junction between ZnSe and In0.875Ga0.125As0.5P0.5 on a (001) InP substrate / ML-HSE06 + SOC (remark: this method failed a lab check) / electron barrier from the first layer into the second: -0.51 eV
junction between Al0.8125Ga0.1875As0.75Sb0.25 and In0.125Al0.3125Ga0.5625As0.5625P0.4375 on a (001) GaAs substrate / ML-HSE06 + SOC (remark: this method failed a lab check) / electron barrier from the first layer into the second: 0.17 eV
junction between Si0.8125Ge0.1875 and Al0.875Ga0.125As on a (001) AlAs substrate / ML-HSE06 + SOC (remark: this method failed a lab check) / electron barrier from the first layer into the second: 0.56 eV
junction between Si0.125Ge0.875 and Si0.53125Ge0.46875 on a (001) Si0.25Ge0.75 substrate / ML-HSE06 + SOC (remark: this method failed a lab check) / electron barrier from the first layer into the second: -0.36 eV
junction between In0.4375Ga0.5625As and Cd0.8125Mg0.1875Se on a (001) GaSb substrate / ML-HSE06 + SOC (remark: this method failed a lab check) / electron barrier from the first layer into the second: 0.39 eV
junction between Zn0.4375Cd0.5625Se and In0.5Ga0.5As0.75P0.25 on a (001) InP substrate / ML-HSE06 + SOC (remark: this method failed a lab check) / electron barrier from the first layer into the second: -0.08 eV
Si0.78125Ge0.15625Sn0.0625/Si0.0625Ge0.9375 on Sn(001) / ML-HSE06 + SOC (remark: this method failed a lab check) / electron barrier from the first layer into the second: 0.34 eV
junction between In0.5Ga0.5As0.5625P0.4375 and In0.625Ga0.375As on a (110) Al0.5625Ga0.4375As substrate / ML-HSE06 + SOC (remark: this method failed a lab check) / electron barrier from the first layer into the second: -0.32 eV